| Formula | Theory | Remark | Elastic modulus (E) [GPa] |
|---|---|---|---|
| amorphous Hf54Te46 oxide | ML-r2SCAN+rVV10 | a learned potential made the glass | 78 |